Estimates, from a fitted model

compound | ML-estimated enthalpy of formation [eV/atom]
Rb5As2, -0.49
SrBi intermetallic, -0.95
NbAl1.2Cu0.8 (P63/mmc), -0.40
niobium telluride Nb12Te29, -0.46
LaB2, -0.55
H6O7SZn, -1.32
RbBa4Bi3O9, -2.13
SnK8, -0.09